Predictions of a model fitted to DFT for real and hypothetical materials (not first-principles results):

crystal & method & rigid work of separation [J m-2] \\
\hline
ML HfSe2 supported on WSi2(110) & ML-r²SCAN+rVV10 & 0.77 \\